Neural-network predictions for materials that may not exist (not calculations):

Crystal & Space group & Theory & ε″ (interband, 2 eV) \\
\hline
SbSe₂O₆ & R3, #146 & ML-r2SCAN+rVV10 & 0.471 \\
Pd₂Sc₂Ge₃ & Cmcm, #63 & ML-r2SCAN meta-GGA & 20.4 \\
IrCuBiO₅ & Cc, #9 & ML-r2SCAN meta-GGA & 4.81 \\
AlW₂LaC₂ & P6₃/mmc, #194 & ML-r2SCAN meta-GGA & 16.2 \\
GaAuPt₄ & Cmmm, #65 & ML-r2SCAN meta-GGA & 20.3 \\
ZnRhY₂ & Pmma, #51 & ML-r2SCAN meta-GGA & 11.2 \\
ScAu3Rh2 & Cmmm & ML-r2SCAN meta-GGA & 23.9 \\
GaNi₃Mn & Amm2, #38 & ML-r2SCAN meta-GGA & 17.9 \\
SnLa₅Ba₄P₂S₆ & R-3m, #166 & ML-r2SCAN+rVV10 & 2.94 \\
Hf2SiGePd & P21/m & ML-r2SCAN meta-GGA & 19.4 \\
InAuLa & P-62m, #189 & ML-r2SCAN meta-GGA & 21.0 \\
Sr2YS3 & P-3m1 & ML-r2SCAN+rVV10 & 0.67 \\